Properties predicted by machine learning for known or invented materials:

trigonal BaCa2FeH8 in #164 was studied in ML-r2SCAN, where its effective hole mass parallel to the ab plane equals 11.6 m_e. Rb2OsBr5Cl in I4mm was studied in ML-r2SCAN+rVV10, where its effective hole mass parallel to the ab plane equals 1.82 m_e. rhombohedral Na4Pu3AsO8 in #166 was studied in ML-r2SCAN, where its effective hole mass parallel to the ab plane equals 15.7 m_e. tetragonal SrNb2P3NO12 in #115 was studied in ML-r2SCAN, where its effective hole mass parallel to the ab plane equals 5.3 m_e.